Estimates, from a fitted model

# ML-estimated fundamental band gap [eV]; ML-estimated bulk modulus B [GPa]; ML-estimated linear thermal expansion coefficient [10⁻⁶/K]
TbAl2.95Fe0.05B4O12: 4.92 188 6.1
Li₂ReH₉: 5.00 22.5 32
Ca₃.₅₁Sm₀.₄₉Bi₃: 0.31 40.7 17
Rb₂Zn₆Ag₁₃Bi₃Se₁₈: 1.07 40.7 20
Ba₃Gd₂(SbSe₄)₄: 1.29 30.6 16
Dy₄InSbS₉: 2.02 67 12
SrIrS₂Cl: 1.62 52 14
Na3Cu8Sb3O17: 2.30 104 13
Ag₂Cu₀.₆Zn₀.₄PtO₄: 1.42 127 6.8
Cu₀.₆₁₇₅Ag₀.₀₃₂₅Ga₀.₆₁Ge₀.₃₈S₂: 2.35 64 9
Rh₁₁(HO₁₅)₂: 0.75 109 12
K₃Ge₃.₀₉As₀.₉₁Au: 1.21 22.4 29
BaSn0.9Ag2Ge0.1Se4: 1.40 35.2 15
Cu₀.₅₅Ag₀.₄GaS₁.₆Se₀.₄: 2.29 74 8
K(SnSe2)2: 1.56 20.9 22
Ho₂Ti₀.₂₅Ge₁.₇₅O₇: 4.31 161 5.1
Dy₂CuS₄: 1.57 78 10
Li₀.₄Na₀.₆ZnPS₄: 3.24 29.0 16
Be₀.₉₂Cd₀.₀₈Se (space group I4̄m2): 3.79 83 7.8
Ge₀.₉Sn₀.₁O₂: 4.41 140 6.2
Cu₀.₉₉Fe₀.₀₁O: 1.50 119 9
K₁.₂₅Rb₃.₇₅Nb₂S₄F₉: 2.76 23.4 29
KLaSe₀.₁S₁.₉: 3.61 40.1 16
Al₄GeC₄: 2.25 167 7.4
Na₁.₁₄Li₀.₈₆Eu₁.₄₅Ta₃O₁₀: 2.44 130 10
Cs₂Pd₀.₈₅Eu₀.₁₅Br₆: 1.47 12.3 40
Al₀.₅₈Ga₀.₄₂As: 2.12 75 5.2
KNb₀.₇Ta₀.₃O₃: 3.20 140 8
Ag2MoS4 (space group Fd-3m): 1.80 24.2 17
Cs₂SnI₅.₅Cl₀.₅: 1.28 10.4 40
CaMn₅Sb₄: 0.64 43.5 18
Sr₇Si₀.₀₃Ge₀.₉₇N₆: 1.43 68 14